These calculated values have been blurred a little, so none is exact.

The table lists the approximate r²SCAN with HSE06 band edges ΦBp for the Ta5As4–c-BN(001) interface (remark: this method failed its lab check) as about 2.9 eV.
Property: partitioning energy (bulk Si0.75Ge0.25 minus bulk Si); system: Zn in place of Ge or Si at the interface of Si0.75Ge0.25 on Si(001) (1.69×10¹⁴ per cm²) (remark: the alloy is an ordered stand-in); approximate HSE06 value: about -0.3 eV.
In the approximate r²SCAN description of the Ir(Pt) alloy at 450 K, the intergranular segregation free energy is -0.53 eV.
Here the metastable (3−/4−) thermodynamic transition level above the valence band edge for C_N–P_Si in β-Si3N4 (remark: some electrons of C_N–P_Si(-4) may be the host's own; C_N–P_Si(-4) may not be converged) is given by approximate HSE06 as about 5.15 eV.
With approximate HSE06, the migration barrier for 3D diffusion for molybdenum interstitial migration in bixbyite In2O3 (Ia-3, q=+3, unpaired electrons: 3) (remark: At the lowest form or the saddle a carrier is only weakly bound, and spreads over much of the supercell) is about 1.8 eV.
The approximate HSE06 with spin–orbit coupling value of the conduction-band edge of InAs0.8125Sb0.1875 above that of InAs0.625Sb0.375 for the InAs1−xSbx (x = 0.375)/InAs1−xSbx (x = 0.1875) heterojunction (substrate: GaSb(001)) (remark: a layer has next to no gap) is about -0.02 eV.
Entry for Tl substituting for Ge or Si at the Ge/Si(111) heterointerface (1.95×10¹⁴ cm⁻²): approximate r²SCAN energy of segregation from the germanium interior to the interface = about -0.02 eV.
Question: For Si on Hf's site next to Zr on Hf's site in HfO2 (Pca21), what is the Eb (positive if bound) for (Si_Hf–Zr_Hf)²⁻ from Si_Hf²⁻ + Zr_Hf⁰ in approximate PBE0? Answer: about 0.1 eV.
For the energy to transfer the dopant from the Si0.75Ge0.25 interior to the interface for nitrogen occupying Ge or Si lattice sites at the interface of Si0.75Ge0.25 on (001)-oriented silicon (0.84×10¹⁴ cm⁻²) (remark: another sort of site lies lower; the alloy is an ordered stand-in; a nearly equal site gives another shift), the approximate r²SCAN value is 0.01 eV.
As for a defect pair of vanadium at the silicon position and fluorine in an interstitial position in 4H-SiC, the Eb (positive if bound) for neutral defects with approximate HSE06 comes out at 1.73 eV.
With the approximate r²SCAN+rVV10 with HSE06 band edges functional, the valence-band edge of ZnS above that of Mg2Ge for a film of hexagonal ZnS(0001)A [4H polytype] on cubic Mg2Ge(111) works out to -1.60 eV.
